Surrogate-model predictions for real and hypothetical materials

With ML-r²SCAN+rVV10 shifted to the HSE06 gap, we obtain for MgTe₂Cl₂ in C2/m a long-wavelength refractive index of 2.64. Calculations on Mg₃Pt₄Ge in P4/mmm with ML-r2SCAN meta-GGA yield an interband part of Im ε(ω) at a photon energy of 1 eV of 28.3.